Machine-learning estimates for real and hypothetical materials.

La1 P2 W1 (space group #194)
functional: ML-r2SCAN meta-GGA
reflectivity at the dip: 38 %

Ga2 Mn4 Sc1 Zn1 (space group #123)
functional: ML-r2SCAN meta-GGA
reflectivity at the dip: 44 %

Co15RuAl15B (space group Cm)
functional: ML-r2SCAN meta-GGA
reflectivity at the dip: 38 %

Ca5 O1 Sb3 (space group #140)
functional: ML-r2SCAN+rVV10
reflectivity at the dip: 28 %

Sc3Nb21B32W24 (space group R-3)
functional: ML-r2SCAN meta-GGA
reflectivity at the dip: 50 %

Sc2Co3Ir (space group P63/mmc)
functional: ML-r2SCAN meta-GGA
reflectivity at the dip: 53 %

Ni4 Sc1 Y1 (space group #216)
functional: ML-r2SCAN meta-GGA
reflectivity at the dip: 51 %

Fe3NiGa4 (space group P4/mmm)
functional: ML-r2SCAN meta-GGA
reflectivity at the dip: 44 %

Mg2 Pd24 Tb3 Y3 (space group #25)
functional: ML-r2SCAN meta-GGA
reflectivity at the dip: 46 %

Pd2 Sc1 Y1 (space group #123)
functional: ML-r2SCAN meta-GGA
reflectivity at the dip: 22 %

Ti2Ni2Zn2InGa (space group P-4m2)
functional: ML-r2SCAN meta-GGA
reflectivity at the dip: 43 %

Ag8 Au2 Pt1 (space group #71)
functional: ML-r2SCAN meta-GGA
reflectivity at the dip: 47 %